crystal & symmetry & theory & valence-band spin splitting [meV] \\
\hline
NaKLi2Te2 & P-3m1 & ML-r²SCAN + spin-orbit coupling & 0.00 \\
tetragonal sodium cadmium bromide (Na$_2$CdBr$_4$) & #121 & ML-r²SCAN + spin-orbit coupling & 0.17 \\
ordered Mg$_{0.5}$Cd$_{0.5}$Cl$_{2}$ & P$\bar{3}$m1 & ML-r²SCAN + spin-orbit coupling & 0.00 \\
monoclinic TiN$_5$H$_5$Cl$_3$ & #11 & ML-r²SCAN + spin-orbit coupling & 0.00 \\
Cs5TlZn3GeSb2P4 & P-1 & ML-r²SCAN + spin-orbit coupling & 0.00 \\
triclinic C$_{18}$H$_{34}$Si$_4$S$_2$ & #2 & ML-r²SCAN + spin-orbit coupling & 0.00 \\
triclinic B$_{11}$H$_9$Br$_2$NO$_2$ & #2 & ML-r²SCAN + spin-orbit coupling & 0.00 \\
triclinic cesium thallium silver bromide (Cs$_4$Tl$_6$Ag$_9$Br$_{19}$) & #2 & ML-r²SCAN + spin-orbit coupling & 0.00 \\
orthorhombic strontium potassium chloride (SrKCl$_3$) & #62 & ML-r²SCAN + spin-orbit coupling & 0.00 \\
Cs3La3ZrS8 & R-3m & ML-r²SCAN + spin-orbit coupling & 0.00 \\
monoclinic barium aluminum chloride (BaAl$_2$Cl$_8$) & #13 & ML-r²SCAN + spin-orbit coupling & 0.00 \\
tetragonal WOF$_4$ & #79 & ML-r²SCAN + spin-orbit coupling & 13.62 \\